tetragonal Cs₃Hg₄ClF₁₃ in I4/mmm, tetragonal by ML-r²SCAN → V/N 19.1 Å³ per atom
monoclinic CsCuTe in C2/m, monoclinic by ML-r²SCAN+rVV10 → V/N 35.2 Å³ per atom
ThHf2Ga9 in P4/mmm by ML-r²SCAN → V/N 18.0 Å³ per atom
tetragonal Sc₆PtCu₅ in I4₁/a, tetragonal by ML-r²SCAN → V/N 17.2 Å³ per atom